ML-r2SCAN+rVV10 predicts that W (110)/scheelite-structured BaWO4 (001) (remark: this method failed a lab check) has a work of interfacial separation per unit area of 1.29 J m-2. ML-r2SCAN+rVV10 with HSE06 band edges gives the Fm-3m SrO (100)/P-3m1 CaMg2Bi2 (10-11) heterointerface a valence-band edge of the film above that of the substrate of -3.58 eV. ML-r2SCAN meta-GGA predicts that Co2Ni5IrPt2 (#2) has a shear elastic modulus of 95 GPa. ML-r2SCAN meta-GGA gives ScCu2In (110) (#225) an E_ads of H2O (r2SCAN) of -1.01 eV.